Surrogate-model predictions

{"formula": "GaSb (110) on top of cubic CdSe (110)", "xc": "ML-estimated r2SCAN+rVV10", "work of separation [J/m²]": 1.12}
{"formula": "Hf (101̄0) on top of MoGe₂ (001)", "xc": "ML-estimated r2SCAN+rVV10", "work of separation [J/m²]": 3.99}
{"formula": "Rh(001) on Li2O(110) (antifluorite structure)", "xc": "ML-estimated r2SCAN+rVV10", "remark": "this method failed a lab check: a work of adhesion's change between two substrates", "work of separation [J/m²]": 1.61}
{"formula": "Pm-3m SmRh(111) on Pnnm PtGe2(010)", "xc": "ML-estimated r2SCAN+rVV10", "work of separation [J/m²]": 2.94}
{"formula": "Ti₂GaN (0001) on top of BAsO₄ (100)", "xc": "ML-estimated r2SCAN+rVV10", "remark": "this method failed a lab check: work of separation", "work of separation [J/m²]": 3.98}
{"formula": "LaZn₅ (101̄0) on top of MgGeAs₂ (110)", "xc": "ML-estimated r2SCAN+rVV10", "remark": "this method failed a lab check: work of separation", "work of separation [J/m²]": 1.96}
{"formula": "TiAl (101) on top of ScRh₃ (100)", "xc": "ML-estimated r2SCAN+rVV10", "work of separation [J/m²]": 5.26}
{"formula": "Th (100) on top of Na₄OI₂ (001)", "xc": "ML-estimated r2SCAN+rVV10", "remark": "this method failed a lab check: work of separation", "work of separation [J/m²]": 0.29}
{"formula": "Ti₆Ge₅ (010) on top of TlAlF₄ (001)", "xc": "ML-estimated r2SCAN+rVV10", "remark": "this method failed a lab check: work of separation", "work of separation [J/m²]": 0.35}
{"formula": "Pt₃Sn (111)/C-terminated antiperovskite-structured Ti₃AlC (001)", "xc": "ML-estimated r2SCAN+rVV10", "remark": "this method has passed no lab check, and failed one on pairs that react", "work of separation [J/m²]": 3.52}
{"formula": "F-43m CdS(110) on R-3m NaInSe2(10-14)", "xc": "ML-estimated r2SCAN+rVV10", "work of separation [J/m²]": 0.56}
{"formula": "Dy (0001) on top of rhombohedral MoS₂ (0001)", "xc": "ML-estimated r2SCAN+rVV10", "remark": "this method failed a lab check: work of separation", "work of separation [J/m²]": 1.77}
{"formula": "Pb (001)/X1 oxyorthosilicate-structured La₂SiO₅ (100)", "xc": "ML-estimated r2SCAN+rVV10", "remark": "this method failed a lab check: a work of adhesion's change between two substrates", "work of separation [J/m²]": 0.57}
{"formula": "WSi₂ (001) on top of Nb₂GaC (101̄0)", "xc": "ML-estimated r2SCAN+rVV10", "work of separation [J/m²]": 2.54}
{"formula": "Fm-3m Co2MnAl(110) on Im-3m Fe(110)", "xc": "ML-estimated r2SCAN+rVV10", "work of separation [J/m²]": 5.29}
{"formula": "TlBiS₂ (101̄4) on top of MgO (100)", "xc": "ML-estimated r2SCAN+rVV10", "work of separation [J/m²]": 0.47}
{"formula": "I4/mmm Mn2Au(110) on P212121 BaSiO3(001)", "xc": "ML-estimated r2SCAN+rVV10", "remark": "this method failed a lab check: work of separation", "work of separation [J/m²]": 0.67}
{"formula": "TaIr₃ (100) on top of ScPt (110)", "xc": "ML-estimated r2SCAN+rVV10", "work of separation [J/m²]": 4.2}
{"formula": "P63/mmc CuS(0001) on Cmce P(010)", "xc": "ML-estimated r2SCAN+rVV10", "remark": "this method failed a lab check: work of separation", "work of separation [J/m²]": 0.89}
{"formula": "P213 CoSi(100) on R-3c Zr3O(11-23)", "xc": "ML-estimated r2SCAN+rVV10", "work of separation [J/m²]": 4.14}
{"formula": "CuAu (001) on top of WB₂ (101̄2)", "xc": "ML-estimated r2SCAN+rVV10", "work of separation [J/m²]": 3.81}
{"formula": "Al (100) on top of RhSi (110)", "xc": "ML-estimated r2SCAN+rVV10", "work of separation [J/m²]": 2.15}
{"formula": "P4mm PbTiO3(100) on Cmc21 K2Se3(110)", "xc": "ML-estimated r2SCAN+rVV10", "work of separation [J/m²]": 0.52}
{"formula": "Pt₂Ge₃ (201) on top of Hf₃AlN (021)", "xc": "ML-estimated r2SCAN+rVV10", "work of separation [J/m²]": 3.67}